{"formula": "Ca3Pd7C2", "sg": "No. 166", "xc": "ML-r²SCAN", "resistivity times mean free path [×10⁻¹⁶ Ω m²]": 30}